Predictions of a model fitted to DFT for possibly hypothetical materials (not calculations)

ML-HSE06 predicts that As48Ge20Te28Se4 glass (remark: a learned potential made the glass) has a predicted Eg (without band tails) of 1.5 eV.
ML-r2SCAN gives amorphous Si48Ti32Ta20 oxide (remark: a learned potential made the glass) a predicted electronic gap counting tail states of 3.4 eV.
ML-HSE06 gives Ge41Si21As13Se25 glass (remark: a learned potential made the glass) a predicted Eg (without band tails) of 1.7 eV.
ML-r²SCAN+D3 gives amorphous Ge11S5Si84 (remark: a learned potential made the glass) a predicted Eg (without band tails) of 1.7 eV.
ML-r2SCAN predicts that 37.3Al2O3-34.3SiO2-11.9Sc2O3-16.4TiO2 glass (mol%) (remark: a learned potential made the glass) has a predicted electronic gap counting tail states of 3.3 eV.
ML-r2SCAN predicts that 83.1SiO2-14.4SrO-2.6La2O3 glass (mol%) (remark: a learned potential made the glass) has a predicted electronic gap counting tail states of 4.4 eV.
ML-r²SCAN+D3 gives Te26Ge8S66 glass (remark: a learned potential made the glass) a predicted Eg (without band tails) of 1.5 eV.
ML-r²SCAN+D3 predicts that Sb15As14Se46Te25 glass (remark: a learned potential made the glass) has a predicted Eg (without band tails) of 1.2 eV.
ML-r²SCAN+D3 predicts that amorphous Sb25Ge16Se55Te4 (remark: a learned potential made the glass) has a predicted Eg (without band tails) of 1.6 eV.
ML-r2SCAN gives 52.8Al2O3-25.9La2O3-14.8SiO2-6.5Ta2O5 glass (mol%) (remark: a learned potential made the glass) a predicted electronic gap counting tail states of 4.2 eV.
ML-r²SCAN+D3 predicts that As8Ge15S54Se23 glass (remark: a learned potential made the glass) has a predicted Eg (without band tails) of 2.2 eV.
ML-HSE06 predicts that Ge24S76 glass (remark: a learned potential made the glass) has a predicted Eg (without band tails) of 3.2 eV.
ML-HSE06 predicts that As20Sb17Te55Ge8 glass (remark: a learned potential made the glass) has a predicted Eg (without band tails) of 1.3 eV.
ML-HSE06 gives amorphous Ge23Si20Se57 (remark: a learned potential made the glass) a predicted Eg (without band tails) of 2.3 eV.
ML-HSE06 predicts that Ge22Si10Te68 glass (remark: a learned potential made the glass) has a predicted Eg (without band tails) of 1.3 eV.
ML-HSE06 predicts that amorphous Si75Al25 oxide (remark: a learned potential made the glass) has a predicted electronic gap counting tail states of 6.0 eV.
ML-HSE06 gives amorphous As58O42 (remark: a learned potential made the glass) a predicted Eg (without band tails) of 2.5 eV.
ML-HSE06 gives Ge21Sb24Se34Te21 glass (remark: a learned potential made the glass) a predicted Eg (without band tails) of 1.6 eV.
ML-r²SCAN+D3 gives As12Ge5Te83 glass (remark: a learned potential made the glass) a predicted Eg (without band tails) of 0.9 eV.
ML-HSE06 gives Ge32Sb18Al8Te42 glass (remark: a learned potential made the glass) a predicted Eg (without band tails) of 1.3 eV.
ML-r²SCAN+D3 predicts that As16Sc11S54Te19 glass (remark: a learned potential made the glass) has a predicted Eg (without band tails) of 1.5 eV.
ML-r²SCAN+D3 predicts that amorphous As28Ge14Se58 (remark: a learned potential made the glass) has a predicted Eg (without band tails) of 1.7 eV.
ML-HSE06 gives amorphous Si41Y34Ti14Al11 oxynitride with 40% N (remark: a learned potential made the glass) a predicted electronic gap counting tail states of 3.4 eV.
ML-HSE06 gives amorphous Ge16Si12As6Se43S23 (remark: a learned potential made the glass) a predicted Eg (without band tails) of 2.6 eV.
ML-HSE06 gives Ge34Si12Te39Se15 glass (remark: a learned potential made the glass) a predicted Eg (without band tails) of 1.5 eV.
ML-HSE06 predicts that Ge36Si14Se33Te17 glass (remark: a learned potential made the glass) has a predicted Eg (without band tails) of 1.7 eV.
ML-r²SCAN+D3 predicts that Ge23As13Te54Si10 glass (remark: a learned potential made the glass) has a predicted Eg (without band tails) of 1.1 eV.
ML-r²SCAN+D3 gives amorphous As21Ga4O50Ge25 (remark: a learned potential made the glass) a predicted Eg (without band tails) of 2.5 eV.
ML-r2SCAN predicts that 40.8Al2O3-59.2SiO2 glass (mol%) (remark: a learned potential made the glass) has a predicted electronic gap counting tail states of 4.5 eV.
ML-HSE06 gives amorphous S63La29Y8 oxynitride with 9% N (remark: a learned potential made the glass) a predicted electronic gap counting tail states of 4.9 eV.
ML-r²SCAN+D3 predicts that S16Si20Se64 glass (remark: a learned potential made the glass) has a predicted Eg (without band tails) of 2.1 eV.
ML-r²SCAN+D3 gives As13S4Se83 glass (remark: a learned potential made the glass) a predicted Eg (without band tails) of 1.6 eV.